| Compound | Method | Remark | n-type Schottky barrier height [eV] |
|---|---|---|---|
| Ti on a SiGe(100) substrate | ML-r2SCAN with HSE06 band edges | this method failed a lab check | 0.46 |
| V2AlC on β-Ga2O3(100) | ML-r2SCAN with HSE06 band edges | this method failed a lab check | 0.10 |